Surrogate-model predictions

When Cd-site Sr adjacent to an interstitial vanadium atom in zinc-blende CdTe (space group F-43m) is calculated with ML-DFT-HSE06, the binding energy (positive if they attract) (Sr_Cd(0) + vanadium_i(0) → Sr_Cd–vanadium_i(0)) is 0.12 eV.

When the Sn_{Ga}–Fᵢ complex in zinc-blende AsGa is calculated with estimated DFT-HSE06, the binding energy (positive if they attract) (between neutral defects) is 1.64 eV.

We ran ML-estimated DFT-HSE06 on the Cᵢ–Niᵢ complex in diamond (C) and found that its binding energy (positive if they attract) (C_i(0) + Ni_i(0) → C_i–Ni_i(0)) is 3.05 eV.

We ran ML-DFT-HSE06 on the O_{Si}–Sc_{Si} complex in diamond cubic Si (space group Fd-3m) and found that its binding energy (positive if they attract) (O_Si(0) + Sc_Si(-1) → O_Si–Sc_Si(-1)) is 1.92 eV.

When the F_{O}–W_{Zr} complex in baddeleyite (O₂Zr) is calculated with surrogate DFT-HSE06, the binding energy (positive if they attract) (F_O(0) + W_Zr(-1) → F_O–W_Zr(-1)) is 0.33 eV.

We ran estimated DFT-HSE06 on the Ta_{B}–Fᵢ complex in c-BN and found that its binding energy (positive if they attract) (Ta_B(0) + F_i(-1) → Ta_B–F_i(-1)) is 1.4 eV.

When Sn on Ge's site next to interstitial Na in zinc-blende SiGe (space group F-43m) (an ordered alloy) is calculated with estimated DFT-HSE06, the binding energy (positive if they attract) (Fermi level at mid-gap) is 0.11 eV.

We ran ML-estimated DFT-HSE06 on Ga on Si's site next to interstitial Li in beta-Si3N4 (space group P63/m) and found that its binding energy (positive if they attract) (Ga_Si(-1) + Li_i(+1) → Ga_Si–Li_i(0)) is 0.81 eV.

We ran estimated DFT-HSE06 on the Mg_{Hf}–Mnᵢ complex in HfO₂ (space group Pca2₁) and found that its binding energy (positive if they attract) (between neutral defects) is 5.87 eV.

When the Mn_{Al}–Kᵢ complex in wurtzite AlN (space group P6₃mc) is calculated with ML-DFT-HSE06, the binding energy (positive if they attract) (Fermi level at the valence band's top) is -0.93 eV.

When Si-site B adjacent to C-site vanadium in 4H-CSi (space group P6₃mc) is calculated with ML-DFT-HSE06, the binding energy (positive if they attract) (between neutral defects) is 3.51 eV.

When the F_{O}–La_{In} complex in cubic In₂O₃ is calculated with ML-DFT-HSE06, the binding energy (positive if they attract) (Fermi level at the conduction band's bottom) is 0.16 eV.

When the Vac_{Ti}–Liᵢ complex in rutile O₂Ti is calculated with surrogate DFT-HSE06, the binding energy (positive if they attract) (between neutral defects) is 2.81 eV.

We ran ML-DFT-HSE06 on K on Zn's site next to P on O's site in InGaZnO4 (space group P2/m) (an ordered alloy) and found that its binding energy (positive if they attract) (between neutral defects) is 2.05 eV.

When the Mn_{Sn}–Sc_{Sn} complex in tetragonal OSn is calculated with ML-predicted DFT-HSE06, the binding energy (positive if they attract) (Fermi level at mid-gap) is 0.29 eV.

When the Te_{O}–Cuᵢ complex in θ-Al₂O₃ (space group C2/m) is calculated with surrogate DFT-HSE06, the binding energy (positive if they attract) (Te_O(0) + Cu_i(+1) → Te_O–Cu_i(+1)) is 0.62 eV.

We ran estimated DFT-HSE06 on Al on Ga's site next to N on O's site in beta-Ga2O3 (space group C2/m) and found that its binding energy (positive if they attract) (Al_Ga(0) + N_O(+2) → Al_Ga–N_O(+2)) is -0.32 eV.

We ran ML-DFT-HSE06 on the Li_{Ga}–Sr_{Ga} complex in wurtzite GaN and found that its binding energy (positive if they attract) (between neutral defects) is 1.83 eV.

When C on La's site next to Ta on La's site in hexagonal La2O3 (space group P-3m1) is calculated with ML-DFT-HSE06, the binding energy (positive if they attract) (C_La(+1) + Ta_La(+2) → C_La–Ta_La(+3)) is 0.79 eV.

When the Sb_{La}–Ti_{La} complex in rhombohedral AlLaO₃ is calculated with estimated DFT-HSE06, the binding energy (positive if they attract) (Fermi level at the conduction band's bottom) is 0.35 eV.

We ran ML-predicted DFT-HSE06 on the Si_{O}–Zr_{Be} complex in wurtzite BeO and found that its binding energy (positive if they attract) (Si_O(+2) + Zr_Be(+2) → Si_O–Zr_Be(+4)) is -0.91 eV.

We ran ML-predicted DFT-HSE06 on vanadium (V, which isn't a vacancy) on Ge's site next to interstitial C in diamond-cubic Ge (space group Fd-3m) and found that its binding energy (positive if they attract) (vanadium_Ge(-1) + C_i(+1) → vanadium_Ge–C_i(0)) is 1.4 eV.

We ran surrogate DFT-HSE06 on the Mo_{Al}–Te_{As} complex in cubic AlAs and found that its binding energy (positive if they attract) (between neutral defects) is 1.11 eV.

When N on F's site next to interstitial F in CaF2 (space group Fm-3m) is calculated with ML-predicted DFT-HSE06, the binding energy (positive if they attract) (between neutral defects) is 3.2 eV.

We ran ML-predicted DFT-HSE06 on the Fe_{Mo}–Vac_{S} complex in molybdenite (MoS₂) (space group P6₃/mmc) and found that its binding energy (positive if they attract) (Fe_Mo(0) + v_S(-1) → Fe_Mo–v_S(-1)) is 0.14 eV.

When the Ca_{Sn}–In_{Sn} complex in tetragonal rutile O₂Sn is calculated with ML-estimated DFT-HSE06, the binding energy (positive if they attract) (Ca_Sn(0) + In_Sn(-1) → Ca_Sn–In_Sn(-1)) is 0.51 eV.